Compound & Symmetry & Theory & Largest piezoelectric shear constant d [pC/N] \\
\hline
AlGaInSb₃ & Imm2 & ML-r2SCAN+rVV10 and r2SCAN & 4 \\
TlCdN₃O₆ & R3 & ML-DFT-r2SCAN & 10 \\
MgBiSrAsO₆ & Pc & ML-r2SCAN and HSE06 & 11 \\
Ag₂SiS₃ & Cmc2₁ & ML-DFT-r2SCAN & 15 \\
AlCaLa₃S₇ & P6₃ & ML-r2SCAN and HSE06 & 46 \\
TlInTe₃ & Cc & ML-r2SCAN+rVV10 and r2SCAN & 52 \\
VO₃ & P2₁2₁2₁ & ML-DFT-r2SCAN & 14 \\
SnCs₂Ge₂S₆ & Pm & ML-DFT-r2SCAN & 15 \\
Ti₃MgLa₂Ca₂O₁₂ & P1 & ML-DFT-r2SCAN & 37 \\
InZn₃CuS₅ & C222₁ & ML-r2SCAN+rVV10 and r2SCAN & 4 \\
SrNiF4 & Cmc21 & ML-r2SCAN+U and HSE06 & 32 \\
MnC₂O₆ & C2 & ML-r2SCAN+rVV10 and HSE06 & 13 \\
In₄GeSb₂Te & I4̄2m & ML-r2SCAN+rVV10 and r2SCAN & 5 \\
GaInTe₃ & Cc & ML-r2SCAN+rVV10 and r2SCAN & 9 \\
Pr(HCO₂)₃ & R3m & ML-DFT-r2SCAN & 11 \\
Sn₁₀MgAs₁₃N & Cc & ML-DFT-r2SCAN & 5 \\